Please note that all values here are machine-learned estimates of the indicated method's results, not actual calculations or measurements. Some random noise has been added.

For the work of adhesion (energy per area to part the interface into relaxed surfaces, leaving the impurity where the energy is lower) of Cu(111)/MgB2(10-11) (aluminium diboride type) with chlorine at a coverage of 1/4 ML between film and substrate (remark: this method has passed no lab check, and failed one on pairs that react), ML-predicted r2SCAN+rVV10 yields 0.3 J m⁻².
When a defect pair of a Sc interstitial defect and a Te dopant on a S site (Scᵢ–Te_S) in cubic ZnS is treated with ML-predicted hybrid DFT (HSE06), the binding energy Eb (neutral defects, > 0 is attractive) is 0.6 eV.
Here the association energy (energy cost of separating the pair) for neutral pair from neutral constituents for Hf on Ga's site next to Se on As's site in zinc-blende GaAs (F-43m) is given by ML-predicted hybrid DFT (HSE06) as 0.24 eV.
For a system consisting of the ScAl3/Si(110) heterointerface hosting boron on a host lattice site (remark: an idealized interface), the ML-predicted DFT (r2SCAN) segregation energy (negative when the best interface site is more stable than a site inside the semiconductor) is -1.2 eV.
When an overlayer of CuZn(110) on GaN(10-10) (wurtzite type) with an amount of fluorine equivalent to 0.62 ML at the buried interface (remark: not checked against measurements) is treated with ML-predicted DFT (r2SCAN), the relaxed work of separation (impurity left on the energetically preferred surface) is 1.5 J m⁻².
